{"compound": "Ba3CuTiWO9", "space_group": "P1", "system": "at 300 K", "method": "ML-r²SCAN", "median phonon lifetime (heat-carrying modes) [ps]": 8}